Calculated results with some random noise added

| Formula | Case | Functional | Remark | (1+/0) level relative to the valence band maximum [eV] |
|---|---|---|---|---|
| baddeleyite-type hafnium dioxide | zirconium–strontium complex (Zr(Hf)–Sr(Hf)) | approximate HSE06 | the host may rearrange around Sr_Hf–Zr_Hf(+1) | 1.36 |